Formula & Space group & Case & Theory & Remark & Result \\
\hline
As$_2$O(CO$_3$) & P2$_1$2$_1$2$_1$, orthorhombic & - & ML-r2SCAN & - & clamped-ion dielectric permittivity ε(∞) 3.27 \\
Nb$_{12}$PtGa$_3$ & Pmmm, orthorhombic & - & ML-r2SCAN & - & E$_f$ -0.32 eV per atom \\
interface of Al$_{0.1875}$Ga$_{0.8125}$As with In$_{0.5}$Al$_{0.5}$P, pseudomorphic on GaAs(001) & - & - & ML-HSE06 + spin-orbit coupling & this method failed a lab check & valence-band offset (first layer minus the second layer) 0.67 eV \\
ZrO$_2$(111) (baddeleyite structure) covered by Al(111) & - & - & ML-r2SCAN+rVV10 & this method failed a lab check & interfacial work of separation 1.03 J/m2 \\
Ca$_2$SnTe$_3$ & Immm, orthorhombic & - & ML-r2SCAN+rVV10 & - & E$_f$ -1.35 eV per atom \\
Ti4AuZn5 & P4/mmm & - & ML-r2SCAN & - & E$_f$ -0.25 eV per atom \\
Ca$_4$P$_2$O(101) grown on tetragonal BaTiO$_3$(100) & - & - & ML-r2SCAN+rVV10 with HSE06 band edges & - & valence-band offset (film minus the substrate) 2.78 eV \\
Mg$_2$P$_2$O$_7$ & C2/m, monoclinic & Cu on the Mg site & ML-r2SCAN with HSE06 band edges & further charges may be stable & transition level ε(+/0) measured from the VBM 0.59 eV \\
amorphous SiO$_2$/HfO$_2$ with a mixed-oxide dipole layer (75% W, 25% Ce) & - & - & ML-r2SCAN & a learned potential made the glass; this method failed a lab check; the HfO2 is largely crystalline & ΔV$_T$ -0.393 V \\
Cu$_4$P$_3$(10$\bar{1}$0) & P6$_3$/m, hexagonal & - & ML-r2SCAN & - & specific surface energy 0.56 J/m2 \\
SiN:H glass (62 at.% Si, 28 at.% N and 10 at.% H, density 2.437 g/cm³) & - & - & ML-r2SCAN+rVV10 & a learned potential made the glass & Young's modulus (Y) 137 GPa \\
Si$_{17.9}$Ta$_{10.9}$Y$_{6.3}$O$_{49.3}$N$_{15.6}$ glass & - & - & ML-r2SCAN & a learned potential made the glass & ΔE$_f$ -2.57 eV per atom \\
LaPO$_4$ & P$\bar{6}$2m, hexagonal & - & ML-r2SCAN & - & ε$_∞$ (r2SCAN) 3.16 \\
interface of Hg$_{0.4375}$Zn$_{0.4375}$Cd$_{0.125}$Te with Hg$_{0.375}$Cd$_{0.625}$S$_{0.25}$Te$_{0.75}$, pseudomorphic on CdTe(001) & - & - & ML-HSE06 + spin-orbit coupling & this method failed a lab check & conduction-band offset (second layer minus the first layer) -0.26 eV \\
Pd$_3$Au$_4$Bi & I4/mmm, tetragonal & - & ML-r2SCAN & - & plasma energy ħω_p 4.80 eV \\
Au(001) on NbB(010) (CrB structure) & - & - & ML-r2SCAN+rVV10 & this method failed a lab check & interfacial work of separation 3.71 J/m2 \\
Re$_3$Sb(100) & Pm$\bar{3}$n, cubic & - & ML-PBEsol & - & E$_{vac}$ − E$_F$ 4.56 eV \\
interface of MgS$_{0.1875}$Se$_{0.8125}$ with CdSe$_{0.625}$Te$_{0.375}$, pseudomorphic on Al$_{0.9375}$Ga$_{0.0625}$As(110) & - & - & ML-HSE06 + spin-orbit coupling & this method failed a lab check & conduction-band offset (second layer minus the first layer) -1.05 eV \\
Sr$_2$PbSnTe$_4$ & R$\bar{3}$m, rhombohedral & - & ML-r2SCAN & - & modulus of rigidity 22.5 GPa \\
Sc$_2$Y$_3$N$_4$ & C2/m, monoclinic & neutral N monovacancy, under nitrogen-rich conditions & ML-r2SCAN & - & E$_{form}$ 4.58 eV \\
Te(10$\bar{1}$0) grown on SiO$_2$(101) (I$\bar{4}$2d), coincidence cell 3 & - & - & ML-r2SCAN+rVV10 with HSE06 band edges & - & valence-band offset (film minus the substrate) 4.48 eV \\
Y2Ir3ZnBa4 & P-4m2 & - & ML-r2SCAN & - & plasma energy ħω_p 2.58 eV \\
interface of In$_{0.25}$Al$_{0.75}$Sb with In$_{0.375}$Al$_{0.625}$Sb, pseudomorphic on InAs(001) & - & - & ML-HSE06 + spin-orbit coupling & this method failed a lab check & conduction-band offset (second layer minus the first layer) 0.00 eV \\
Hf2Au on Si(001), with segregated Ge & - & - & ML-r2SCAN with HSE06 band edges & this method failed a lab check & n-type Schottky barrier 0.29 eV \\